Crystal & Theory & Remark & Valence band step from the second layer to the first layer [eV] \\
\hline
Al0.1875Ga0.8125N/Mg0.0625Cd0.25Zn0.6875O interface, (10−10) orientation, at the in-plane lattice constant of ZnO & ML-HSE06 + SOC & this method failed a lab check & -0.1 \\
In0.5625Ga0.4375As/InAs0.8125P0.1875 interface, (001) orientation, at the in-plane lattice constant of In0.81Al0.19As & ML-HSE06 + SOC & this method failed a lab check & 0.1 \\